Surrogate-model predictions

Crystal  Theory  Remark  Separation work [J m⁻²]
body-centered cubic Ta(100)/orthorhombic ZrGe₂(021) interface  ML-predicted r²SCAN+rVV10  -  3.79
face-centered cubic Pb(110)/inverse perovskite Ti₃AlN(110) interface  ML-predicted r²SCAN+rVV10  -  2.62
hexagonal Ti₂AlC(0001)/orthorhombic CsS(010) interface  ML-predicted r²SCAN+rVV10  this method failed a lab check: work of separation  1.65
hexagonal Tm(0001)/P-Ti₃AlC(110) interface  ML-predicted r²SCAN+rVV10  -  3.5
body-centered cubic K(111)/orthorhombic BaZnOS(001) interface  ML-predicted r²SCAN+rVV10  this method failed a lab check: work of separation  0.56
MAX-phase Zr₂InN(0001)/tetragonal Zr₂Ni(101) interface  ML-predicted r²SCAN+rVV10  -  3.23
cubic HfPdSn(110)/cubic C(100) interface  ML-predicted r²SCAN+rVV10  -  5.07
hexagonal AuSn(0001)/cubic LaSe(100) interface  ML-predicted r²SCAN+rVV10  -  1.62
R-3c LaCuO3(11-20) on P63mc ZnO(11-20)  ML-predicted r²SCAN+rVV10  this method failed a lab check: work of separation  1.38
tetragonal InPS₄(100)/tetragonal ZnF₂(100) interface  ML-predicted r²SCAN+rVV10  -  0.43
hexagonal Ta₄AlC₃(0001)/tetragonal BaAu₂O₄(110) interface  ML-predicted r²SCAN+rVV10  this method failed a lab check: work of separation  4.41
cubic MgPd(110)/anti-ThCr2Si2-type Gd₂BiO₂(103) interface  ML-predicted r²SCAN+rVV10  -  1.35
fcc Cu(100)/cubic Cs₂PbCl₆(111) interface  ML-predicted r²SCAN+rVV10  this method failed a lab check: work of separation  1.55
P63/mmc Nb2GaC(0001) on R-3m MgCN2(01-12)  ML-predicted r²SCAN+rVV10  this method failed a lab check: work of separation  1.58
MAX-phase Zr₂InN(0001)/orthorhombic Pd₂B(101) interface  ML-predicted r²SCAN+rVV10  -  4.48
L12 TmIn₃(110)/β-Co(111) interface  ML-predicted r²SCAN+rVV10  -  2.63